Rough figures, taken from calculations and perturbed at random

With approximate HSE06, we obtain for C on Al's site next to Ca on Al's site in α-Al2O3 (remark: the host may rearrange around C_Al–Ca_Al(+2)) a ε(+2/+1) referenced to the valence band edge of 0.74 eV.

Calculations on the 1NN complex of substitutional Sc on the Hf site with a single Ca atom replacing Hf in monoclinic HfO2 with approximate HSE06 (remark: the host may rearrange around Ca_Hf–Sc_Hf(0); the host may rearrange around Ca_Hf–Sc_Hf(-1)) yield a 0/-1 thermodynamic level (from VBM) of 0.99 eV.

Calculations on the Mg_Al-V_N complex in wurtzite AlN with approximate HSE06 yield a -1/-2 level, VBM-referenced of 5.78 eV.

With approximate HSE06, we obtain for a complex of one Sn atom in place of a host C atom and the C vacancy at nearest-neighbour separation in C (space group Fd-3m) a location of ε(0/-1) above the valence band edge of 2.08 eV.